A fitted model's guesses for possibly hypothetical materials (not simulated directly):

ML-r2SCAN run on Mg2Ni3Si2 (magnesium nickel silicide) in C2/m, #12 finished: resistivity times mean free path along best axis = 9 ×10⁻¹⁶ Ω m²
ML-r2SCAN run on Hg2IrGa intermetallic in P63/mmc, #194 finished: resistivity times mean free path along best axis = 11 ×10⁻¹⁶ Ω m²
ML-r2SCAN run on V3CoRu2 intermetallic in P4/mmm, #123 finished: resistivity times mean free path along best axis = 9 ×10⁻¹⁶ Ω m²
ML-r2SCAN run on Ca3CuAg2 intermetallic in Cmmm, #65 finished: resistivity times mean free path along best axis = 10 ×10⁻¹⁶ Ω m²
ML-r2SCAN run on YScRuPt intermetallic in P4mm, #99 finished: resistivity times mean free path along best axis = 19 ×10⁻¹⁶ Ω m²
ML-r2SCAN run on Ba2Fe2O3 (barium iron oxide) in Cmce, #64 finished: resistivity times mean free path along best axis = 78 ×10⁻¹⁶ Ω m²
ML-r2SCAN run on Ir4Pd2Sc9Si9 in P212121, #19 finished: resistivity times mean free path along best axis = 23 ×10⁻¹⁶ Ω m²
ML-r2SCAN run on Nb2W in Fmmm finished: resistivity times mean free path along best axis = 5.0 ×10⁻¹⁶ Ω m²
ML-r2SCAN run on CaPdZn2 intermetallic in Pnma, #62 finished: resistivity times mean free path along best axis = 13 ×10⁻¹⁶ Ω m²
ML-r2SCAN run on Pd12Al4C (palladium aluminum carbide) in P4/mmm, #123 finished: resistivity times mean free path along best axis = 17 ×10⁻¹⁶ Ω m²
ML-r2SCAN run on Nd3Tl5 intermetallic in Cmcm, #63 finished: resistivity times mean free path along best axis = 25 ×10⁻¹⁶ Ω m²
ML-r2SCAN run on Mg2Ga5 intermetallic in I4/mmm, #139 finished: resistivity times mean free path along best axis = 15 ×10⁻¹⁶ Ω m²